Estimated by a model fitted to DFT

| crystal | symmetry | system | functional | remark | result |
|---|---|---|---|---|---|
| monoclinic zirconia | - | Na_Zr–Ti_Zr | ML-estimated HSE06 | shallow levels aren't counted | (3-/4-) CTL above the VBM 4.56 eV |
| 3C-silicon carbide | - | Al_Si–Nᵢ | ML-HSE06 | shallow levels aren't counted | (2+/+) CTL above the VBM 0.16 eV |
| HfSiO4 | I41/amd | Na on Si's site next to Ti on Hf's site | ML-estimated HSE06 | shallow levels aren't counted | (0/-) CTL above the VBM 1.54 eV |
| bixbyite indium oxide | Ia3̄ | Cl_O–Cu_In | ML-predicted HSE06 | shallow levels aren't counted | (+/0) CTL above the VBM 0.79 eV |
| sapphire (alumina) | - | Fe_Al–Oᵢ | surrogate HSE06 | shallow levels aren't counted | (2-/3-) CTL above the VBM 5.27 eV |
| α-quartz silica | - | Nb_Si–Zn_Si | ML-estimated HSE06 | shallow levels aren't counted | (2-/3-) CTL above the VBM 7.74 eV |
| HfZrO4 | Pc | I on O's site next to N on O's site, an ordered alloy | ML-HSE06 | shallow levels aren't counted | (6+/4+) CTL above the VBM 0.91 eV |
| aluminum nitride (AlN) | - | S_N–Mnᵢ | surrogate HSE06 | shallow levels aren't counted | (2+/+) CTL above the VBM 2.58 eV |